Estimates for ideal, clean interfaces

compound & functional & remark & work of separation [J/m²] \\
\hline
Fm-3m KF(100) on R-3 YI3(0001) & estimated r²SCAN+rVV10 & - & 0.16 \\
Au(110)/Ag2BaSnSe4(001) & estimated r²SCAN+rVV10 & this method failed a lab check: work of separation & 1.01 \\
SrNbO3(010)/SrN2O6(100) & estimated r²SCAN+rVV10 & this method failed a lab check: work of separation & 2.55 \\
Nb3Sn(100)/cubic CdS(100) & estimated r²SCAN+rVV10 & this method failed a lab check: work of separation & 2.1 \\